All values below are estimates from a machine-learned model of what the named method would give, not calculations or measurements. Some random noise has been added.

The estimated r2SCAN value of the dopant segregation energy (positive if the dopant prefers the semiconductor interior to every interface site) for the B_i defect placed at the Sb-on-Si(001) interface (remark: an idealized interface) is -2.1 eV.
As for Mn at the Ge position complexed with Y at the Si position in zinc blende Si0.5Ge0.5 (No. 216, ordered alloy phase), the binding energy Eb for neutral pair from neutral constituents (positive = bound) with estimated HSE06 comes out at 2.16 eV.
We report the estimated HSE06 neutral complex binding energy for phosphorus occupying one W site and one chromium atom in place of a host W atom in adjacent positions in the monolayer WSe2 lattice as 0.7 eV.
In estimated r²SCAN+rVV10, the relaxed work of separation (impurity left on the energetically preferred surface) associated with the Nb(110)-on-HfSi(210) (FeB structure) interface carrying fluorine at a dose of 8.5e14 cm^-2 (remark: this method has passed no lab check, and failed one on pairs that react) is 1.1 J/m².
The value we adopt for the estimated r2SCAN relaxed work of separation (cost per unit area of detaching the film, with the impurity on the more favourable face) of Ag(111) on MoB(112) (α-MoB structure) with chlorine at 7.8 atoms per nm² between them (remark: not checked against measurements) is 0.41 J/m².
This section concerns the Ni2In3 (relaxed from COD 1538148)/Si(001) heterointerface hosting a substitutional beryllium atom (remark: an idealized interface), whose segregation energy per atom (most stable interface position minus a position inside the semiconductor) in estimated r2SCAN is -1.7 eV.
Note that the estimated HSE06 binding energy (energy cost of separating the pair) for neutral pair from neutral constituents for Br on O's site next to interstitial Pd in tetragonal SrTiO3 (I4/mcm) is 0.1 eV.
Using estimated r2SCAN, we find that the dopant segregation energy for indium on the Ge sublattice where TaSi2 (CrSi2 type) meets Ge(111) (remark: an idealized interface) is about -0.5 eV.
If you need the interface segregation energy for one nickel atom in an interstitial position located at the Si(001)/Y2In (relaxed from COD 1539401) boundary (remark: an idealized interface), estimated r2SCAN gives -1.5 eV.
Density functional theory with estimated r2SCAN puts the interface segregation energy (referenced to the dopant inside the semiconductor, negative if the best interface site attracts it) for interstitial molybdenum at the interface that SiGe(001) forms with Nb0.9Ti0.1O2.45 (remark: an idealized interface; a learned potential made the glass) at -0.8 eV.
Next is the first-neighbour pair formed by an adsorbed manganese atom and the manganese adatom in monolayer WS2, where estimated HSE06 puts the neutral-state binding energy at about 3.3 eV.
Evaluating the interface segregation energy (referenced to the dopant inside the semiconductor, negative if the best interface site attracts it) for Sc0.9Al0.1O1.5 on Si(001) with interstitial scandium at the interface (remark: an idealized interface; a learned potential made the glass) with estimated r2SCAN gives -3.43 eV.
Method: estimated HSE06; property: interstitial detachment energy (cost of moving the added interstitial far from the cluster, all species neutral); structure: interstitial sulfur trapped by a vacancy decorated with three As on adjacent substitutional sites in diamond-cubic Ge (Fd-3m); value: 1.4 eV.
